Throughout this document, values are a machine-learned model's estimates of what the named functional would produce, not calculations or measurements. Some random noise has been added.

The value we adopt for the estimated r²SCAN+rVV10 impurity-modified work of separation of an interface holding carbon impurities at 1.1e15 cm⁻² between CoAl(110) and C54-structured TiSi2(111) (remark: this method has passed no lab check, and failed one on pairs that react) is 2.12 J m-2.
For reference, the estimated r2SCAN relaxed film-substrate work of separation for an overlayer of Ga(010) on corundum-structured Al2O3(01-12) with oxygen impurities at 5.1e14 cm⁻² at the buried interface (remark: not checked against measurements) is 1.3 J m-2.
We report the estimated r2SCAN work of separation after relaxation for a film of Sn(100) on Mo2B(101) with 1.2e15 atoms/cm² of manganese at the interface (remark: not checked against measurements) as 2.9 J m-2.
Next is Os(0001) in contact with B-terminated ScB2(0001) across an interface containing 0.67 ML of chlorine (remark: this method has passed no lab check, and failed one on pairs that react), where estimated r²SCAN+rVV10 puts the separation energy per unit area (after relaxation, impurity kept on the side that minimizes the energy) at about 0.97 J m-2.
Our estimated r2SCAN estimate of the relaxed separation energy per unit area for the Au(001)/HfSiO4(100) junction incorporating oxygen at a dose of 2.6e14 cm^-2 (remark: not checked against measurements) is about 0.9 J m-2.
In estimated r²SCAN+rVV10, the relaxed separation work associated with Pt3Sn(111) bonded to S-terminated Ti2SC(0001) with 5.2 atoms/nm² of chlorine in between (remark: this method has passed no lab check, and failed one on pairs that react) is about 0.44 J m-2.
Estimated r2SCAN relaxed film-substrate work of separation for the CoAl(110)/WSi-terminated W5Si3(110) junction incorporating a sheet density of 6.7e14 chromium atoms per cm² (remark: not checked against measurements): 3.54 J m-2.
The value we adopt for the estimated r2SCAN work of separation of the Al3Sc(111)/Zr-terminated ZrB2(0001) stack with carbon at 0.19 monolayer coverage between the layers (remark: not checked against measurements) is about 3.5 J m-2.
Question: For the Co(0001)/TiC(110) stack with 0.15 ML of fluorine between the layers (remark: this method has passed no lab check, and failed one on pairs that react), what is the work of separation in estimated r²SCAN+rVV10? Answer: 3.1 J m-2.
The estimated r2SCAN value of the separation energy per unit area (after relaxation, impurity kept on the side that minimizes the energy) for TiN(001) deposited over 9.0 atoms of hydrogen per square nanometre on Mo-terminated Mo2B(001) (remark: not checked against measurements) is about 0.68 J m-2.
At the estimated r²SCAN+rVV10 level, the work of adhesion (energy per area to part the interface into relaxed surfaces, leaving the impurity where the energy is lower) for the Hf(0001)/Ta2C(01-11) interface with aluminum at an areal density of 8.6 nm^-2 (remark: this method has passed no lab check, and failed one on pairs that react) is 3.89 J m-2.
If you need the relaxed film-substrate work of separation for CuAu(101)/tetragonal zirconia-structured ZrO2(001) with 0.65 ML of silicon between film and substrate (remark: not checked against measurements), estimated r2SCAN gives 0.66 J m-2.
[estimated r²SCAN+rVV10] The interfacial work of separation (both surfaces relaxed, impurity retained by the one that binds it more strongly) for the Pd(001)/RuO2(100) junction incorporating fluorine at 10.8 atoms per nm² (remark: this method has passed no lab check, and failed one on pairs that react) is 2.0 J m-2.
We consider the Ni(111)/Pt-terminated PtCoO2(0001) boundary decorated with 6.3e14 titanium atoms per square centimetre (remark: not checked against measurements), for which the estimated r2SCAN relaxed work of adhesion is 3.4 J m-2.
Entry for an interface holding 1.3e15 atoms/cm² of oxygen between Al(111) and tetragonal zirconia-structured HfO2(101) (remark: this method failed a lab check: a work of adhesion's change between two substrates): estimated r²SCAN+rVV10 relaxed film-substrate work of separation = about 1.83 J m-2.
The short answer is that the estimated r²SCAN+rVV10 relaxed separation energy per unit area for Nb2O5(111) covered first with 5.0 atoms of nitrogen per square nanometre and then with Pd(111) (remark: this method failed a lab check: a work of adhesion's change between two substrates) is about 0.6 J m-2.
